At the ML-r2SCAN+rVV10 with HSE06 band edges level, LaZn(111) on dysprosium chloride (010) (remark: this method failed a lab check; 4f levels left out) shows an n-type Schottky barrier of 0.20 eV. At the ML-r2SCAN+rVV10 level, Br6 K2 Na1 Sc1 (P2_1/c, #14) shows a K_0 of 20.4 GPa. According to ML-r2SCAN, a (11-22)-oriented surface of Cd1 Sn1 Y1 (P6_3/mmc, #194) has a surface formation energy of 0.93 J/m². According to ML-r2SCAN, Cs2 F3 Rb1 (I4/mmm, #139) has an electron effective mass m* of 0.46 m₀. According to ML-r2SCAN, a neutral Sc vacancy defect (v_{Sc}) in Ga1 Sc1 (P4mm, #99) (Sc-rich growth conditions) has a defect formation enthalpy ΔH_f of 1.61 eV. At the ML-r2SCAN level, LiSrGaO3 (Cc) (remark: without LO-TO splitting) shows a top zone-centre optical mode of 731 1/cm. At the ML-r2SCAN+rVV10 with HSE06 band edges level, terbium monotelluride (100) on barium nickelate (11-20) (remark: this method failed a lab check; 4f levels left out) shows an n-type Schottky barrier of 0.45 eV. At the ML-r2SCAN with HSE06's shift level, glassy Ge0.39As0.22Sb0.05Se0.34 (remark: a learned potential made the glass; this method failed a lab check) shows an estimated optical gap E_opt from Tauc extrapolation of 0.69 eV. At the ML-r2SCAN level, Mg2ZrSr3 (Fmmm) shows a plasma frequency ω_p of 2.14 eV. According to ML-r2SCAN, amorphous V40La38Y22 oxynitride with 29% N (remark: a learned potential made the glass) has a ΔE_form of -2.65 eV per atom. At the ML-r2SCAN level, a (0001)-oriented surface of Cu1 Mg2 Sr4 Zr1 (P3m1, #156) shows a surface formation energy of 0.34 J/m². According to ML-r2SCAN, Ag3 Au1 Ba1 Zn4 (Pm, #6) has a K_0 of 66 GPa. According to ML-r2SCAN, Ag1 As1 O3 (C2/c, #15) has an estimated band gap of 1.13 eV. According to ML-r2SCAN, C1 Cs2 N2 S1 (P2_1, #4) has a low-frequency dielectric constant of 6.54. According to ML-HSE06, YAgThTe4 (Cccm) has an E_f of -1.25 eV per atom. According to ML-HSE06, Al1 O6 P1 V1 (P4_2nm, #102) has an optical permittivity ε_opt of 4.53.